Surrogate-model predictions

According to estimated HSE06, carbon at an oxygen site paired with tungsten substituting for hafnium in HfO2 [Pca21] has an energy gain upon C_O(-1) + W_Hf(+1) → C_O–W_Hf(0) of 2.78 eV.
According to surrogate HSE06, a complex of interstitial Mn and one Zr atom in place of a host Si atom at nearest-neighbour separation in β-Si3N4 [P63/m] has a binding energy for Zr_Si(0) + Mn_i(+3) → Zr_Si–Mn_i(+3) of 0.41 eV.
According to ML-HSE06, niobium at a gallium site paired with silicon replacing a gallium atom in ZB GaAs has a binding energy for E_F pinned at mid-gap of 0.04 eV.
According to ML-estimated HSE06, a single Be atom replacing Si directly beside the Sn-on-Ge substitution in SiGe, ordered as zinc blende (the real alloy is random) has a binding energy with the Fermi level at the valence band's top of 0.03 eV.
At the ML-HSE06 level, In in place of one Ga atom paired with interstitial Cr in wurtzite GaN shows a stabilization energy of the pair in In_Ga(0) + Cr_i(+2) → In_Ga–Cr_i(+2) of 0.1 eV.
At the surrogate HSE06 level, Zr on the C sublattice next to Au occupying one Si site in 4H-SiC [P63mc] shows a binding energy of the complex formed via Au_Si(-1) + Zr_C(0) → Au_Si–Zr_C(-1) of 2.37 eV.
According to ML-predicted HSE06, C substituting for N and one Al atom in an interstitial position side by side in wurtzite AlN has an energy gain upon C_N(-1) + Al_i(+3) → C_N–Al_i(+2) of 2.93 eV.
According to surrogate HSE06, Te at a site normally held by O and Ta on the Zn sublattice on neighbouring sites in wurtzite ZnO [P63mc] has an energy released by the reaction Ta_Zn(+1) + Te_O(0) → Ta_Zn–Te_O(+1) of 0.23 eV.
At the ML-r2SCAN level, substitutional Y on the Ru sublattice diffusing with a Ru vacancy in Ru (hcp) shows a hopping barrier for long-range diffusion of 2.62 eV.
At the ML-estimated HSE06 level, the C_S-Ga_W pair in bulk 2H-WS2 shows a Fermi-level-dependent binding energy at mid-gap of -0.1 eV.
At the surrogate HSE06 level, N on interstitial sites in charge state -1 in rutile SnO2 shows an activation energy for migration of 1.68 eV.
According to ML-predicted HSE06, Br interstitial, q = -1 in ZrSiO4 [I41/amd] (zircon-type) has an activation energy for migration of 0.15 eV.